{"compound": "Cu9Si3Ni3GeSe15S5 (101) surface", "space_group": "#129", "method": "ML-r²SCAN+rVV10", "surface energy γ [J m⁻²]": 0.58}
{"compound": "Fr6CoSe4", "space_group": "P63mc", "method": "ML-r²SCAN+rVV10", "remark": "without LO-TO splitting", "maximum zone-center phonon frequency (no LO-TO splitting) [cm^-1]": 178}